All results below come from a machine-learned surrogate that estimates what the named method would give; none is a calculation or measurement. Some random noise has been added.

For a system consisting of a single BiGa2V defect in diamond-cubic Ge (remark: all defects neutral), the ML-HSE overall binding energy is 2.7 eV.
For the N$_{\mathrm{i}}$–V$_{\mathrm{Si}}$ complex in β-silicon nitride (P6$_{3}$/m, no. 176), the ML-HSE pairing energy (neutral defects, energy released on pairing) is about 5.69 eV.
The short answer is that the ML-r²SCAN work of adhesion (energy per area to part the interface into relaxed surfaces, leaving the impurity where the energy is lower) for an overlayer of Au(111) on α-MoB-type MoB(112) with 4.3e14 S atoms per square centimetre at the buried interface (remark: not checked against measurements) is 0.3 J/m².
If you need the interfacial segregation energy (energy at the preferred interface site, taking the semiconductor interior as zero) for the a-Tm0.7Al0.3O0.91N0.39/SiGe3(001) interface with Sc at an interstitial site (remark: an idealized interface; a learned potential made the glass), ML-r²SCAN gives -5.4 eV.
The entry for the complex formed by an interstitial vanadium atom and a calcium vacancy in calcium fluoride CaF2 (Fm-3m) records the ML-HSE E_bind (energy released on pairing) for neutral defects as 10.73 eV.
We consider La(111) on Ti-terminated aluminium diboride-type TiB2(0001) with 1.62 ML of N between them (remark: not checked against measurements), for which the ML-r²SCAN relaxed interfacial work of separation is 4.3 J/m².
Note on the HfSn/Si(001) heterointerface hosting a substitutional N atom (remark: an idealized interface): interfacial segregation energy (energy at the preferred interface site, taking the semiconductor interior as zero) with ML-r²SCAN is -3.5 eV.
The ML-r²SCAN functional places the best-site segregation energy for Bi on the Ge sublattice sitting between the WSi2 film and the Ge(110) surface (remark: an idealized interface) at about -1.0 eV.
The entry for fluorine at an interstitial site paired with a vanadium substitutional in Si records the ML-HSE pairing energy (neutral defects, energy released on pairing) as about 2.1 eV.
